Predictions of a model fitted to DFT for known or invented materials (not calculations).

When Cr1 F36 Y11 (P1) (T = 300 K) is calculated with ML-r2SCAN, the phonon thermal diffusivity is 0.67 mm²/s.

When Mg3Zn2Se2S3 (Cc) (at 300 K) is calculated with ML-r2SCAN+rVV10, the phonon thermal diffusivity is 6.4 mm²/s.

When Ag4 Ba4 Si2 Te9 (C2) (T = 300 K) is calculated with ML-r2SCAN+rVV10, the phonon thermal diffusivity is 0.321 mm²/s.

We ran ML-r2SCAN+U on Nb3 O8 Sr2 (P-1) (T = 300 K) and found that its phonon thermal diffusivity is 2.11 mm²/s.

When Cu9 F14 O2 (P-3) (T = 300 K) is calculated with ML-r2SCAN, the phonon thermal diffusivity is 0.74 mm²/s.

When Dy1 Fe1 O7 Zn4 (P6₃/mmc) (T = 300 K) is calculated with ML-r2SCAN, the phonon thermal diffusivity is 5.0 mm²/s.

We ran ML-r2SCAN+rVV10 on Bi1 Rb3 Te3 (P-3m1) (T = 300 K) and found that its phonon thermal diffusivity is 0.54 mm²/s.

We ran ML-r2SCAN on Ca1 Ge2 Mg1 O10 Ti2 (P2₁) (T = 300 K) and found that its phonon thermal diffusivity is 1.40 mm²/s.

We ran ML-r2SCAN on O8 Th3 Ti1 (P-1) (T = 300 K) and found that its phonon thermal diffusivity is 1.47 mm²/s.

We ran ML-r2SCAN on Ag2ScCr2S6 (C2/m) (at 300 K) and found that its phonon thermal diffusivity is 1.74 mm²/s.

We ran ML-r2SCAN on RbPO3 (P-1) (at 300 K) and found that its phonon thermal diffusivity is 0.42 mm²/s.

When LaO2 (C2/c) (at 300 K) is calculated with ML-r2SCAN, the phonon thermal diffusivity is 3.07 mm²/s.